Output of a DFT surrogate

Mg(0001)/β-gallia-structured Al<sub>2</sub>O<sub>3</sub>(100) interface
functional: ML-r²SCAN+rVV10
remark: this method failed a lab check
work of separation: 0.29 J/m²